Machine-learning estimates for real and hypothetical materials:

| Formula | Space group | Functional | Shear modulus [GPa] |
|---|---|---|---|
| Mg2PdAl3 | Pmm2 | ML-r²SCAN | 35 |